Learned estimates of DFT results for materials that may not exist:

Calculations on Hg3CdTe4 in P-43m with ML-r2SCAN+rVV10 yield a lattice vibrational free energy at 600 K of -281 meV atom⁻¹.
Calculations on BeP₂Sn in I-42d with ML-r2SCAN yield a max. phononic bandgap width of 126 cm⁻¹.